Estimated by a model fitted to DFT

## low quartz (SiO2), F_{i}–C_{i} complex
estimated HSE06 results
pair binding energy for EF at the VBM (positive = bound): 1.01 eV

## beta-Ga2O3 (C2/m), Ni on Ga's site next to Sn on Ga's site
ML-HSE06 results
pair binding energy for neutral defects (positive = bound): 3.05 eV

## diamond cubic Si (Fd-3m), Au on Si's site next to Pd on Si's site
ML-predicted HSE06 results
pair binding energy for Au_{Si}^-1 + Pd_{Si}^0 → (Au_{Si}–Pd_{Si})^-1 (positive = bound): 1.59 eV

## wurtzite AlN, Na_{i}–Na_{i} complex
ML-predicted HSE06 results
pair binding energy for Na_{i}^+1 + Na_{i}^+1 → (Na_{i}–Na_{i})^+2 (positive = bound): -0.38 eV